Estimates for ideal, clean interfaces

At the ML-r²SCAN+rVV10 level, orthorhombic SrSn(010) covered by monoclinic MoO2(100) shows an ideal work of separation of 1.34 J m-2.
According to ML-r²SCAN+rVV10, cubic HgF2(110) covered by tetragonal TiAl(110) (remark: this method failed a lab check: work of separation) has an ideal work of separation of 3.98 J m-2.
According to ML-r²SCAN+rVV10, cubic KTaO3(110) covered by orthorhombic GdScO3(100) has an ideal work of separation of 2.89 J m-2.
At the ML-r²SCAN+rVV10 level, cubic ErAs(100) covered by tetragonal Mo2N(100) shows an ideal work of separation of 2.27 J m-2.
At the ML-r²SCAN+rVV10 level, rhombohedral Ba3Nb2O8(01-12) covered by tetragonal HfH2(112) (remark: this method failed a lab check: work of separation) shows an ideal work of separation of 1.43 J m-2.
At the ML-r²SCAN+rVV10 level, monoclinic Nb2Se3(10-1) covered by cubic Cu(110) shows an ideal work of separation of 1.42 J m-2.
According to ML-r²SCAN+rVV10, cubic NaBr(110) covered by tetragonal InGaP2(112) [zincblende (110)] has an ideal work of separation of 0.64 J m-2.
At the ML-r²SCAN+rVV10 level, Fd-3m LaRu2(100) on Pbam Ru5Si3(010) shows an ideal work of separation of 3.85 J m-2.